Machine-learning estimates, not calculations

crystal & method & remark & work of separation [J/m²] \\
\hline
film of CrB(111) on WSi$_2$(001) & ML-r²SCAN+rVV10 & - & 3.63 \\
film of PbF$_2$(111) on KErTe$_2$(11$\bar{2}$0) & ML-r²SCAN+rVV10 & - & 0.8 \\
film of Ta$_2$Te$_3$(20$\bar{1}$) on BaSiO$_3$(001) & ML-r²SCAN+rVV10 & this method failed a lab check: work of separation & 0.34 \\
film of Ta$_5$B$_6$(111) on BaSnO$_3$(100) & ML-r²SCAN+rVV10 & this method failed a lab check: work of separation & 2.49 \\
P-62m Pd2Si(10-10) on I4/mcm Ni2B(110) & ML-r²SCAN+rVV10 & - & 3.74 \\
film of ZrGe$_2$(001) on AlP(110) & ML-r²SCAN+rVV10 & this method failed a lab check: work of separation & 1.14 \\
film of TiSi$_2$(010) [Fddd] on PrPt$_2$(111) & ML-r²SCAN+rVV10 & - & 3.2 \\
Fm-3m Pd(111) on R-3m RbLuO2(0001) & ML-r²SCAN+rVV10 & this method failed a lab check: work of separation & 0.67 \\
Pm-3m HfRu(111) on Cc Cu2SnS3(010) & ML-r²SCAN+rVV10 & this method failed a lab check: work of separation & 3.17 \\
film of Nb$_3$Au(110) on SrO$_2$(001) & ML-r²SCAN+rVV10 & this method failed a lab check: work of separation & 6.7 \\
Pm-3m TmIn3(110) on P4/mmm MnAl(201) & ML-r²SCAN+rVV10 & - & 2.2 \\
film of Cu$_3$TaTe$_4$(110) on Ge(110) & ML-r²SCAN+rVV10 & - & 0.97 \\
film of SiO$_2$(001) [P4$_1$2$_1$2] on CrGeTe$_3$(0001) & ML-r²SCAN+rVV10 & - & 0.5 \\
film of WC(11$\bar{2}$0) on Ta$_2$Si(112) & ML-r²SCAN+rVV10 & - & 5.52 \\
film of Pt$_3$Si(11$\bar{1}$) on BaMg$_2$Sb$_2$(10$\bar{1}$1) & ML-r²SCAN+rVV10 & this method failed a lab check: work of separation & 1.74 \\
film of Ni$_3$N(10$\bar{1}$1) on cubic CuI(110) & ML-r²SCAN+rVV10 & this method failed a lab check: work of separation & 1.8 \\